Learned estimates of DFT results for possibly hypothetical materials (not calculations)

Within ML-r2SCAN+rVV10 with HSE06 band edges, Pt(001)/orthorhombic perovskite-type YAlO3(001) is found to have a ΦBn of 4.24 eV.
Within ML-r2SCAN+rVV10, the (001) surface of Sr4BeCdSn2As7 (P1) is found to have a surface energy of 0.70 J m⁻².
Within ML-r²SCAN, the Ca3Ag/Al2O3 interface (remark: a learned potential made the glass) is found to have a work of separation W_sep without relaxation of 2.62 J m⁻².
the orthorhombic NiGe(001)/orthorhombic Mo2C(010) interface was studied in ML-r2SCAN+rVV10 (remark: this method failed a lab check), where its interfacial work of separation equals 3.60 J m⁻².
Na2Mg2GeAs2S10 (P1) was studied in ML-r2SCAN+rVV10, where its predicted energy gap equals 2.36 eV.
Within ML-r²SCAN, the Mo3Ga/SiO2 interface (remark: a learned potential made the glass) is found to have a work of separation W_sep without relaxation of 0.64 J m⁻².
Within ML-r2SCAN+rVV10, the Au(110)/single-layer BiOI junction is found to have an ideal work of separation (unrelaxed) of 0.52 J m⁻².
CuPd(110)/C(110) (diamond type) was studied in ML-r2SCAN+rVV10 with HSE06 band edges, where its ΦBn equals 4.09 eV.